Surrogate-model predictions

HfRu (110)/NiTe<sub>2</sub> (0001) by ML-r²SCAN+rVV10 → work of separation 2.4 J/m2